Rough figures, taken from calculations and perturbed at random

We ran approximate HSE06 on Mn on Ga's site next to interstitial H in wurtzite GaN (space group P63mc) and found that its +1/0 ionization level above the VBM is 0.96 eV.